A machine-learned model estimated all of the following values to approximate the stated functional; they are not calculations or measurements. Some random noise has been added.

The surrogate r2SCAN number for the separation energy per unit area (after relaxation, impurity kept on the side that minimizes the energy) of Bi(0001) on B-ended ZrB2(0001) (aluminium diboride structure) with a sheet density of 7.1e14 O atoms per cm² where the two meet (remark: not checked against measurements) is 0.1 J/m².
Surrogate HSE06 | a complex of an interstitial Zr atom and Hf on the Ge sublattice at nearest-neighbour separation in SiGe (F-43m) | defect-pair binding energy (all species neutral, positive for attraction) | about 1.77 eV
Here the interfacial work of separation for Sn(100) on AlF3(01-12) (rhombohedral trifluoride structure) with an amount of H equivalent to 1.10 ML trapped beneath the film (remark: this method failed a lab check: a work of adhesion's change between two substrates) is given by surrogate r2SCAN+rVV10 as 0.3 J/m².
Note on one Ru atom in an interstitial position at the Nb3Ge/Si(111) interface (remark: an idealized interface): segregation energy (energy change on moving the dopant from inside the semiconductor to its most stable interface site) with surrogate r2SCAN is -2.9 eV.
Using surrogate r2SCAN, we find that the work of separation for Au(111) deposited over N at a coverage of 0.13 ML on SnO2(101) (rutile structure) (remark: not checked against measurements) is 0.45 J/m².
System: an extra Zn atom between lattice sites adjacent to Br on the Ge sublattice in Ge; functional: surrogate HSE06; defect-pair binding energy (all species neutral, positive for attraction): 2.74 eV.
If surrogate HSE06 is used for the Cl_i defect and a single Mg atom replacing Si on neighbouring sites in 3C-SiC, the resulting pair binding strength (energy by which the neutral pair lies below its separate neutral constituents) is about 2.41 eV.
Checked the surrogate r2SCAN bulk-to-interface segregation energy for an interstitial Au atom located at the Ge(001)/Y (hcp) boundary (remark: an idealized interface) and got -3.0 eV.
The surrogate HSE06 value of the defect-pair binding energy for the C_i defect and the W interstitial in adjacent positions in the SnO lattice (remark: all defects neutral) is about 0.9 eV.
With exchange and correlation described by surrogate r2SCAN, the bulk-to-interface transfer energy (dopant energy at the best interface site minus that in the semiconductor) for interstitial C in the interfacial region of Pd2Ge/SiGe(001) (remark: an idealized interface) is -1.45 eV.
The surrogate HSE06 value of the complex binding energy (sum of the two neutral formation energies minus that of the neutral pair) for a defect pair in SiGe, ordered as zinc blende (the real alloy is random) with the Hf-on-Ge substitution next to the Al-on-Si substitution is about -0.20 eV.
Here the binding energy (separated minus paired, all defects neutral) for Nb at an interstitial site immediately neighbouring the S-on-Si substitution in silicon is given by surrogate HSE06 as 1.2 eV.
For a system consisting of the amorphous Dy0.9Si0.1O1.55/SiGe(001) heterointerface hosting the Ag interstitial (remark: an idealized interface; a learned potential made the glass), the surrogate r2SCAN best-site segregation energy (interface minus semiconductor interior) is -2.2 eV.
